| formula | method | remark | result |
|---|---|---|---|
| amorphous SiO2/HfO2 with an oxide layer of 75% Yb and 25% Zr | ML-r2SCAN meta-GGA | a learned potential made the glass; this method failed a lab check; the HfO2 is largely crystalline | ΔVT -0.199 V |
| Cu2CdSiTe4 (103) covered by YGe (111) | ML-r2SCAN+rVV10 with HSE06 band edges | this method failed a lab check | n-SBH 0.56 eV |